formula; symmetry; case; functional; remark; result
As3PS14; I-42m; -; ML-r2SCAN and r2SCAN+rVV10; -; static dielectric constant 5.65
InAs1−xSbx (x = 0.25)/AlAs1−xSbx (x = 0.625) interface, pseudomorphic on InAs(001); -; -; ML-HSE06 with spin–orbit coupling; this method failed a lab check; electron barrier from the first layer into the second 1.07 eV
a-SiO2/a-HfO2 (oxide layer: 75% W + 25% Li); -; -; ML-DFT-r2SCAN; "a learned potential made the glass; this method failed a lab check; the HfO2 is largely crystalline"; threshold shift -0.494 V
Hf0.57B0.43 glass; -; -; ML-DFT-r2SCAN; a learned potential made the glass; density 12.08 g/cm³
Zn impurity in Al at T = 400 K; -; -; ML-DFT-r2SCAN; -; free energy of segregation to grain boundaries -0.16 eV
Mg2ZnTeS2; Cmc21; Bi on Te's site; an ML model of the study of a defect (r2SCAN+rVV10, against HSE06's band edges); further charges may be stable; defect's formation energy in mid-gap, under the growth that favours it 1.64 eV
LiPO3; Pbcn, No. 60; -; ML-DFT-r2SCAN; -; electronic permittivity by r2SCAN 2.36
Si0.14As0.37Se0.49 glass; -; -; ML-r2SCAN+D3; a learned potential made the glass; predicted gap without tail states 1.83 eV
BaCu6Se2S8; Pbcm, No. 57; Ni substitutional on Ba; ML-DFT-HSE06; further charges may be stable; transition level above valence band (0/-1) 0.74 eV
MgAl3Ga2Sb2O12; P1, No. 1; -; ML-r2SCAN+U; without LO-TO splitting; highest zone-center phonon frequency 812 cm⁻¹
monolayer ZrS2 on ZrTe2; -; -; ML-r2SCAN+rVV10; -; unrelaxed work of separation 0.24 J/m²
NaYTe4O10; P4_2/nbc, No. 133; -; ML-DFT-HSE06; -; electronic permittivity 3.86
Mn7Pd(AsTe4)12; P1, No. 1; -; ML-DFT-HSE06; -; predicted band gap 0.00 eV
ScTe; Fm-3m, No. 225; (100) surface; ML-r2SCAN+rVV10; -; work function 3.42 eV
monolayer WSi2N4 on Ni(111); -; -; ML-r2SCAN+rVV10 with HSE06 band edges; this method failed a lab check; electron barrier 0.78 eV
Zr5Sb3; Pnma, No. 62; (110) surface; ML-r2SCAN+rVV10; -; work function 3.95 eV
MnNi4Mg3; P4/mmm, No. 123; -; ML-DFT-r2SCAN; -; predicted band gap 0.00 eV
RbGeVBr6; P312; at 300 K; ML-r2SCAN+U+rVV10; -; isotopically pure lattice thermal conductivity 0.56 W/(m K)
GaWO3(OH)3; P6_3, No. 173; T = 300 K; ML-DFT-r2SCAN; -; isotopically pure lattice thermal conductivity 3.4 W/(m K)
Ta0.33Ti0.32Ge0.18La0.17O2.08 glass; -; -; ML-r2SCAN+rVV10; a learned potential made the glass; Young's modulus 90 GPa
amorphous Si54Hf28Zr14Ni4 oxide; -; -; ML-DFT-r2SCAN; a learned potential made the glass; static dielectric constant 8.6
Bi-II; -; Fe in dilute solid solution; ML-r2SCAN+rVV10; -; heat of solution from its element 1.71 eV
Mg4Te2O9; C2/c; (100) surface, from the bulk band edges; ML-r2SCAN+U; -; ionization potential 5.60 eV
Ca3Ta2O8; C2/c; -; ML-DFT-HSE06; -; electronic permittivity 3.40
Hf4ScAg3; Pmmm, No. 47; -; ML-DFT-r2SCAN; -; bulk modulus 108 GPa
BaCaAg2Se2F2; P4mm, No. 99; -; ML-DFT-r2SCAN; -; mean electron effective mass 0.32 electron masses
Si4SbAs7; Pmc2_1, No. 26; -; ML-r2SCAN+rVV10; -; bulk modulus 36.7 GPa
CsHgNF3; C2, No. 5; -; ML-DFT-r2SCAN; -; static dielectric constant 7.0
Ca5Ga6SiO16; R3c, No. 161; antisite Ca on the Ga sublattice; an ML model of the study of a defect (r2SCAN, against HSE06's band edges, with one trapped carrier's self-interaction removed); further charges may be stable; defect's formation energy in mid-gap, under the growth that favours it 1.70 eV
YRh5/Si(100) stack, with interfacial Mo; -; -; ML-DFT-r2SCAN; -; interface energy -2.34 J/m²
Ca2CrSO6; P2_1/m, No. 11; -; ML-r2SCAN+U and HSE06; -; electronic permittivity 3.50
AsTeF; P2_1/m, No. 11; antisite Te on the F sublattice, defect formation energy minimized over growth conditions; ML-r2SCAN+rVV10 with HSE06 band edges; further charges may be stable; formation energy with Fermi level in mid gap 1.06 eV